Surrogate-model predictions

Within ML-predicted HSE06, the Zn_Ga-Fe_i complex in β-Ga2O3 (C2/m) is found to have a fixed-charge binding energy (q = 0) of 0.66 eV. A phosphorus atom occupying a germanium site next to tellurium replacing a germanium atom in germanium was studied in ML-HSE06, where its reaction energy gain for P_Ge(+1) + Te_Ge(+2) + 2 e⁻ → P_Ge–Te_Ge(+1) equals 0.33 eV. Within ML-HSE06, the Si-on-C substitution as a nearest neighbour of substitutional Sn on the C site in C (Fd-3m) is found to have a charge-neutral pair binding energy of -3.18 eV. The Cl_i-N_i pair in zinc-blende GaAs was studied in estimated HSE06, where its binding energy with pair and constituents neutral equals 1.44 eV. W at a site normally held by Ge with one H atom in an interstitial position as its nearest neighbour in rutile GeO2 was studied in ML-predicted HSE06, where its binding energy (positive if they attract) (W_Ge(+1) + H_i(+1) → W_Ge–H_i(+2)) equals -0.27 eV. A complex of C on the N sublattice and the Re-on-Si substitution at nearest-neighbour separation in Si2N2O (Cmc21) was studied in ML-estimated HSE06, where its binding energy of the complex formed via C_N(0) + Re_Si(+2) → C_N–Re_Si(+2) equals 1.35 eV. Lu on Hf's site next to interstitial K in monoclinic HfO2 was studied in ML-predicted HSE06, where its binding energy with pair and constituents neutral equals 5.43 eV. Within ML-predicted HSE06, La on Si's site next to interstitial Na in beta-Si3N4 is found to have a binding energy (positive if they attract) (La_Si(+1) + Na_i(+1) → La_Si–Na_i(+2)) of 0.11 eV. Within estimated HSE06, a nearest-neighbor pair of N at an O site and As replacing a Sn atom in rutile SnO2 is found to have a binding energy (positive if they attract) (As_Sn(+1) + N_O(+2) → As_Sn–N_O(+3)) of 0.3 eV. One La atom in place of a host Hf atom as a nearest neighbour of an interstitial F atom in HfZrO4 (Pc) (an ordered alloy) was studied in surrogate HSE06, where its binding energy of the +1 complex equals 1.44 eV. A magnesium atom occupying a silicon site paired with phosphorus on the silicon site in zircon-type ZrSiO4 was studied in ML-HSE06, where its binding energy (positive if they attract) (Mg_Si(0) + P_Si(+1) → Mg_Si–P_Si(+1)) equals 0.39 eV. Within ML-estimated HSE06, a nickel atom occupying a silicon site beside gallium replacing a silicon atom in 4H-SiC (P63mc) is found to have a pair binding energy (Ga_Si(0) + Ni_Si(+1) → Ga_Si–Ni_Si(+1)) of 0.37 eV. Interstitial Cu next to interstitial N in zinc-blende ZnSe (F-43m) was studied in surrogate HSE06, where its pair binding energy (Cu_i(+1) + N_i(-1) → Cu_i–N_i(0)) equals 0.99 eV. Mg on the W site paired with Nb on the W site in 2H-WS2 was studied in estimated HSE06, where its binding energy (positive if they attract) (Mg_W(-3) + Nb_W(-1) → Mg_W–Nb_W(-4)) equals -1.53 eV. A vacancy of O next to interstitial Li in wurtzite ZnO (P63mc) was studied in ML-estimated HSE06, where its binding energy for v_O(+2) + Li_i(+1) → v_O–Li_i(+3) equals -0.88 eV. K at a Hf site next to Na on the Si site in hafnon, HfSiO4 was studied in ML-predicted HSE06, where its binding energy of the complex formed via K_Hf(-1) + Na_Si(-1) → K_Hf–Na_Si(-2) equals 2 eV. The Sr_Ti substitutional defect paired with substitutional Nb on the Ti site at nearest-neighbour distance in rutile (TiO2) was studied in ML-estimated HSE06, where its fixed-charge binding energy for Nb_Ti(+1) + Sr_Ti(0) → Nb_Ti–Sr_Ti(+1) equals 0.09 eV. Within ML-predicted HSE06, a complex of Si replacing a S atom and a V_S vacancy in zinc-blende ZnS (F-43m) is found to have a binding energy with pair and constituents neutral of 1.43 eV. Within estimated HSE06, an extra B atom between lattice sites in the first coordination shell of Cl substituting for N in h-BN (P63/mmc) is found to have a binding energy (positive if they attract) (Cl_N(0) + B_i(+1) → Cl_N–B_i(+1)) of 3.49 eV. The Y vacancy and Mg on the Y sublattice side by side in bixbyite Y2O3 was studied in surrogate HSE06, where its neutral-state association energy equals 1.27 eV. Within estimated HSE06, the Ca_Al-Li_Al pair in alpha-Al2O3 (R-3c) is found to have a fixed-charge binding energy for Ca_Al(+1) + Li_Al(+1) → Ca_Al–Li_Al(+2) of 1.16 eV. Within surrogate HSE06, interstitial H next to interstitial Mn in periclase (MgO) is found to have a binding energy (attraction positive) for H_i(+1) + Mn_i(+4) → H_i–Mn_i(+5) of -1.35 eV. Within estimated HSE06, Te at a site normally held by F with a single Te atom replacing F as its nearest neighbour in fluorite CaF2 is found to have a complex binding energy with E_F at mid-gap of 1.74 eV. The C_Si-Cr_i complex in zinc-blende SiGe (F-43m) (an ordered alloy) was studied in ML-estimated HSE06, where its defect-pair binding energy for C_Si(0) + Cr_i(+2) → C_Si–Cr_i(+2) equals 0.19 eV.